Values estimated by a neural network for materials that may not exist:

We ran ML-r2SCAN+rVV10 with HSE06 band edges on Hᵢ in Se (P3₁21) (remark: further charges may be stable) and found that its transition level below conduction band (+1/0) is 0.92 eV.